Estimates for ideal, clean interfaces

compound & theory & remark & work of separation [J/m²] \\
\hline
WB(001) (I41/amd) on a Cs2PtCl6(100) (Fm-3m) substrate & surrogate r²SCAN+rVV10 & this method failed a lab check: work of separation & 0.23 \\
LaPb3(110) (Pm-3m) on a Ta3Al2C(100) (P4132) substrate & surrogate r²SCAN+rVV10 & - & 2.34 \\
WC(11-20) (P-6m2) on a HfO2(011) (Pbca) substrate & surrogate r²SCAN+rVV10 & this method failed a lab check: work of separation & 2.38 \\
HfH2(112) (I4/mmm) on a BiInO3(010) (Pna21) substrate & surrogate r²SCAN+rVV10 & this method failed a lab check: work of separation & 2.57 \\